Within ML-r2SCAN, Cu3Fe2Ge (P63/mmc) is found to have a resistivity–mean free path product (ρλ) of 14.9 ×10⁻¹⁶ Ω m².

Within ML-r²SCAN+rVV10, a-(MgO)0.69(HfO2)0.22(TiO2)0.09 (remark: a learned potential made the glass) is found to have an avg. bond length of 2.043 Å.

CuTeS (Pnna) was studied in ML-r²SCAN+rVV10, where its ε′(633 nm) equals 3.4.

Within ML-r²SCAN+rVV10 and r²SCAN, bismuth telluroiodide (BiTeI) (P63mc) is found to have an averaged LO-phonon energy E_LO of 13.4 meV.

Within ML-r2SCAN, GaLa3Ru3 (Cmcm) is found to have a root-mean-square Fermi velocity of 3.25 ×10⁵ m/s.

Within ML-r2SCAN, Al2SrZn3 (P6/mmm) is found to have a crystal binding energy relative to isolated atoms of 2.39 eV atom⁻¹.

Within ML-r2SCAN, BaPtRh4 (P6/mmm) is found to have a bulk resistivity times mean free path along the axis where the product is largest of 19.7 ×10⁻¹⁶ Ω m².

MnPtSb6 (C2/m) was studied in ML-r2SCAN, where its max. atomic moment equals 3.34 μB.

Within ML-r2SCAN, BaCaSe4Sr2 (P2/m) is found to have an electronic band gap at the r2SCAN level without SOC of 2.39 eV.

Within ML-r²SCAN+rVV10, Br6HgTl4 (P4/mnc) is found to have a hole eff. mass (ab plane) of 1.07 m_e.

Y6Pt2Sb3Se (C2/m) was studied in ML-r²SCAN+rVV10, where its elastic anisotropy index Aᵁ equals 0.71.

O3UYb (Pnma) was studied in ML-r2SCAN, where its net magnetization equals 0.360 T.

Within ML-r²SCAN+rVV10, AlInNb2Se8 (P222) is found to have a predicted direct-gap volume deformation potential a_V of 0.52 eV.

Within ML-r²SCAN+rVV10, tetragonal Ba2CaWO6(110) with a tetragonal Ba2SnO4(001) overlayer is found to have an interface dipole of -0.64 eV.

CFe20Ge9Sc6 (P-3m1) was studied in ML-r2SCAN, where its max. atomic moment equals 2.71 μB.

Ag5Cl8Li (I-4) was studied in ML-r²SCAN+rVV10, where its Im ε_inter at ħω = 1 eV equals 4.09.